{"compound": "hexagonal Sr₅Ga₂Pd₃Sn", "space_group": "P6̄m2", "method": "ML-r2SCAN", "Debye characteristic temperature [K]": 196}
{"compound": "RbMo3IrRu2", "space_group": "P4/mmm", "method": "ML-r2SCAN", "Debye characteristic temperature [K]": 268}
{"compound": "monoclinic CaN", "space_group": "C2/m", "method": "ML-r2SCAN+rVV10", "Debye characteristic temperature [K]": 492}
{"compound": "monoclinic Ca₃MgAl₄O₁₀", "space_group": "C2/c", "method": "ML-r2SCAN+U", "Debye characteristic temperature [K]": 616}
{"compound": "rhombohedral MgCr₃VS₈", "space_group": "R3m", "method": "ML-r2SCAN", "Debye characteristic temperature [K]": 373}
{"compound": "cubic LaScAlGa", "space_group": "F4̄3m", "method": "ML-r2SCAN", "Debye characteristic temperature [K]": 289}
{"compound": "monoclinic Na₂Sr₃La₁₅In₄Bi₂₀", "space_group": "C2/m", "method": "ML-r2SCAN+rVV10", "Debye characteristic temperature [K]": 181}
{"compound": "triclinic Ca₃GeTe₄", "space_group": "P1", "method": "ML-r2SCAN+rVV10", "Debye characteristic temperature [K]": 230}
{"compound": "LaSiSbMoP3", "space_group": "C2/m", "method": "ML-r2SCAN", "Debye characteristic temperature [K]": 357}
{"compound": "orthorhombic ZrTa₃B₆", "space_group": "Amm2", "method": "ML-r2SCAN", "Debye characteristic temperature [K]": 675}
{"compound": "cubic YPd₂", "space_group": "Fd3̄m", "method": "ML-r2SCAN", "Debye characteristic temperature [K]": 297}
{"compound": "tetragonal PdGa₅", "space_group": "I4/mcm", "method": "ML-r2SCAN", "Debye characteristic temperature [K]": 312}
{"compound": "orthorhombic CaRh₅Sb₂", "space_group": "Immm", "method": "ML-r2SCAN", "Debye characteristic temperature [K]": 287}
{"compound": "hexagonal LaCuCd", "space_group": "P6̄2m", "method": "ML-r2SCAN", "Debye characteristic temperature [K]": 198}
{"compound": "orthorhombic AcFeGe₃", "space_group": "Cmmm", "method": "ML-r2SCAN", "Debye characteristic temperature [K]": 298}
{"compound": "ScOIn", "space_group": "Pmn21", "method": "ML-r2SCAN", "Debye characteristic temperature [K]": 286}
{"compound": "tetragonal K₃NiO₂", "space_group": "P4₁2₁2", "method": "ML-r2SCAN", "Debye characteristic temperature [K]": 265}
{"compound": "orthorhombic CaRhSi₂", "space_group": "Pnma", "method": "ML-r2SCAN", "Debye characteristic temperature [K]": 453}
{"compound": "Hf4Zr7Nb2RuRh4", "space_group": "C2/m", "method": "ML-r2SCAN", "Debye characteristic temperature [K]": 284}
{"compound": "orthorhombic Ta₃Nb₁₂NiAu₆", "space_group": "Imm2", "method": "ML-r2SCAN", "Debye characteristic temperature [K]": 299}
{"compound": "cubic PdSr₃In", "space_group": "Pm3̄m", "method": "ML-r2SCAN", "Debye characteristic temperature [K]": 179}
{"compound": "monoclinic In₅Al₇N₇", "space_group": "Cm", "method": "ML-r2SCAN", "Debye characteristic temperature [K]": 445}
{"compound": "orthorhombic Co₂ZnB", "space_group": "Cmcm", "method": "ML-r2SCAN", "Debye characteristic temperature [K]": 541}
{"compound": "SrLa2Ru", "space_group": "R-3m", "method": "ML-r2SCAN", "Debye characteristic temperature [K]": 134}
{"compound": "LiBeN", "space_group": "P21/c", "method": "ML-r2SCAN", "Debye characteristic temperature [K]": 964}
{"compound": "orthorhombic Zr₆ZnSn₅", "space_group": "Cmmm", "method": "ML-r2SCAN", "Debye characteristic temperature [K]": 329}
{"compound": "monoclinic Ta₂₄InNi₁₂Sb", "space_group": "Cm", "method": "ML-r2SCAN", "Debye characteristic temperature [K]": 328}
{"compound": "tetragonal Ti₈CoNi₂AgP₄", "space_group": "I4/mmm", "method": "ML-r2SCAN", "Debye characteristic temperature [K]": 501}
{"compound": "Mn2SiS3", "space_group": "Pm", "method": "ML-r2SCAN+rVV10", "Debye characteristic temperature [K]": 332}
{"compound": "tetragonal Ca₂AlO₃Cl", "space_group": "P4/nmm", "method": "ML-r2SCAN", "Debye characteristic temperature [K]": 574}
{"compound": "orthorhombic Hf₃SbN₆", "space_group": "Amm2", "method": "ML-r2SCAN", "Debye characteristic temperature [K]": 473}
{"compound": "Pt4Ge", "space_group": "P4/mbm", "method": "ML-r2SCAN", "Debye characteristic temperature [K]": 240}